Surrogate-model predictions

Within surrogate HSE06, the 1NN complex of a single Al atom replacing Hf with Sr substituting for Hf in HfO2 in Pca21 is found to have a binding energy with the Fermi level at mid-gap of 0.11 eV.